ML estimates for real and hypothetical materials (not first-principles results)

compound & space group & case & theory & remark & result \\
\hline
a-In32.3Al4.3Si2.8O60.6 & - & - & ML-r2SCAN+rVV10 & a learned potential made the glass & Young's modulus E 108 GPa \\
In0.125Ga0.875As0.6875P0.3125/GaAs on GaAs(110) & - & - & ML-HSE06+SOC & this method failed a lab check & Ec(GaAs) - Ec(In0.125Ga0.875As0.6875P0.3125) -0.02 eV \\
F-43m GaSb(110) on I4/mmm Ca4P2O(110) & - & - & ML-r2SCAN+rVV10 with HSE06 band edges & - & Ev(GaSb) - Ev(Ca4P2O) 0.53 eV \\
Sn (110) (I4_1/amd)/Y3Ge5 (011) (Fdd2), coincidence cell 3 & - & - & ML-r2SCAN+rVV10 & this method failed a lab check & ideal work of separation (W_sep) 1.32 J m-2 \\
ordered CdSn0.5Ge0.5P2 & I-4, No. 82 & - & ML-r2SCAN+rVV10 & - & estimated band gap 1.02 eV \\
GaFe4Te8 & C2/m, No. 12 & - & ML-DFT-HSE06 & - & estimated band gap 0.00 eV \\
V-terminated V3Si (111) covered by Ag (111) & - & - & ML-r2SCAN+rVV10 & this method failed a lab check & separation work 2.55 J m-2 \\
GaAsO3 & Cm, No. 8 & - & ML-r2SCAN+U & - & me* 0.58 m_0 \\
La3ScCu4Te4O4 & R3 & - & ML-r2SCAN+rVV10 & - & ΔHf -2.06 eV atom⁻¹ \\
ordered BeGe0.5Si0.5Sb2 & I-4, No. 82 & vacant antimony site & ML-DD-RSH-CAM & further charges may be stable & (+/0) defect level above the top of the valence band 0.15 eV \\
GeH14C16N2 & P-1, No. 2 & - & ML-DFT-HSE06 & - & estimated band gap 3.01 eV \\
2L-TaOsTe4 & - & - & ML-r2SCAN+rVV10 & this method failed a lab check & work of adhesion (Wad) 0.364 J m-2 \\
(011) CsFeO3 surface & P2_1/c, No. 14 & - & ML-DFT-r2SCAN & - & surface energy σ 0.22 J m-2 \\
crystalline WZrC2 on top of amorphous Al2O3 & - & - & ML-DFT-r2SCAN & a learned potential made the glass; this method failed a lab check & effective work function (EWF) 3.86 eV \\
(11-20) TiSb2H surface & R3m, No. 160 & - & ML-DFT-r2SCAN & - & surface energy σ 0.56 J m-2 \\
c-BN (110) contacted by Nb3Ga2 & - & - & ML-r2SCAN with HSE06 band edges & this method failed a lab check & Schottky barrier to the conduction band 2.99 eV \\
amorphous Al40Mg34Se26 oxide & - & - & ML-DFT-r2SCAN & a learned potential made the glass & form. energy -2.66 eV atom⁻¹ \\
Sr2AuIn & P4/mmm, No. 123 & - & ML-DFT-r2SCAN & - & plasma energy ħω_p 4.89 eV \\
amorphous P59Y41 oxide & - & - & ML-r2SCAN+rVV10 & a learned potential made the glass & Young's modulus E 68 GPa \\
Ca3UAgSbO9 & P1, No. 1 & - & ML-DFT-r2SCAN & - & shear modulus μ 44.3 GPa \\
Sr3AlAs3 & Cmce, No. 64 & substitutional magnesium impurity at the aluminum site & ML-r2SCAN+rVV10 with HSE06 band edges & further charges may be stable & (0/-) defect level above the top of the valence band 0.14 eV \\
InxGa1−xP (x = 0.5625)/AlxGa1−xAs (x = 0.8125) heterostructure, pseudomorphic on In0.625Al0.375P(001) & - & - & ML-HSE06+SOC & this method failed a lab check & Ev(In0.5625Ga0.4375P) - Ev(Al0.8125Ga0.1875As) -0.04 eV \\
MoO3 (100) (Pnma) grown on Cu2ZnSnS4 (100) (I-4) & - & - & ML-r2SCAN+rVV10 with HSE06 band edges & - & Ev(MoO3) - Ev(Cu2ZnSnS4) -1.98 eV \\
IrPCl2 & P3m1 & - & ML-r2SCAN and r2SCAN+rVV10 & - & static εr 8.2 \\